Output of a DFT surrogate for known or invented materials:

TiTeVO₆ (Pc) was studied in ML-r2SCAN, with HSE06's ε∞, where its ε_s equals 34.0.
Within ML-HSE06, YHfTaS₆ (P2₁2₁2₁) is found to have an ε_s of 28.6.
Ag2GeF6 (C2/m) was studied in ML-r2SCAN, where its ε_s equals 6.9.
Within ML-r2SCAN, Ba₂SnWO₆ (R3̄) is found to have an ε_s of 58.7.
Within ML-HSE06, SnGe₇O₁₆ (Immm) is found to have an ε_s of 13.8.
Within ML-r2SCAN and r2SCAN+rVV10, RhBr (P4₂/ncm) is found to have an ε_s of 10.5.
MgBeIn2O6 (Cm) was studied in ML-r2SCAN, where its ε_s equals 10.7.
Within ML-r2SCAN+U, with HSE06's ε∞, NaLi₇Cr₂Sb₂O₁₂ (P1) is found to have an ε_s of 11.4.
SbAs₃Se₆ (P2₁) was studied in ML-r2SCAN, where its ε_s equals 16.8.
BaZnGaF₇ (P2₁/c) was studied in ML-PBEsol+U, where its ε_s equals 9.6.
NaPbCrCl₆ (P3̄1c) was studied in ML-r2SCAN+U+rVV10 and HSE06, where its ε_s equals 9.2.
Within ML-r2SCANh, Ba₂CdTeO₆ (R3̄) is found to have an ε_s of 16.9.
SrGd₂Sc₂SnO₉ (Pbam) was studied in ML-r2SCAN, with HSE06's ε∞, where its ε_s equals 23.2.
Fe₂MoO₆ (Aea2) was studied in ML-r2SCAN+U and HSE06, where its ε_s equals 14.7.
Ca₂ZrSnGe₂O₁₀ (P1̄) was studied in ML-r2SCAN, where its ε_s equals 15.7.
Within ML-r2SCAN and r2SCAN+rVV10, Sr3MgH8 (P2/c) is found to have an ε_s of 10.2.